Surrogate-model predictions

Pt3Ge(101) covered by Hf3Al3C5(0001) was studied in ML-estimated r2SCAN+rVV10, where its work of separation equals 4.38 J/m². Fm-3m Rh(110) on I-43m Pd16S7(110) was studied in ML-estimated r2SCAN+rVV10, where its work of separation equals 3.69 J/m². Ca(110) covered by Zr(0001) was studied in ML-estimated r2SCAN+rVV10, where its work of separation equals 1.7 J/m². a film of Os(0001) on TaSi2(0001) was studied in ML-estimated r2SCAN+rVV10 (remark: this method has passed no lab check, and failed one on pairs that react), where its work of separation equals 4.79 J/m². Pnma Nb2C(100) on P4/mbm YB4(110) was studied in ML-estimated r2SCAN+rVV10, where its work of separation equals 3.69 J/m². YPt2(100) covered by TiSi2(010) (Cmcm) was studied in ML-estimated r2SCAN+rVV10, where its work of separation equals 3.35 J/m². Within ML-estimated r2SCAN+rVV10, Fm-3m PaN(100) on Pm-3n Nb3Au(100) is found to have a work of separation of 2.75 J/m². Within ML-estimated r2SCAN+rVV10, SrZn2As2(0001) covered by tetragonal HfO2(100) is found to have a work of separation of 1.27 J/m². SrCl2(110) covered by orthorhombic BiVO4(010) was studied in ML-estimated r2SCAN+rVV10, where its work of separation equals 0.62 J/m². MgAl2Se4(0001) covered by HfTe5(010) was studied in ML-estimated r2SCAN+rVV10 (remark: this method failed a lab check: work of separation), where its work of separation equals 0.2 J/m². Within ML-estimated r2SCAN+rVV10, TiTc(110) covered by Ta5Ge3(110) is found to have a work of separation of 4.96 J/m². Fm-3m KI(110) on I-42m Cu2CdSiTe4(110) was studied in ML-estimated r2SCAN+rVV10, where its work of separation equals 0.36 J/m².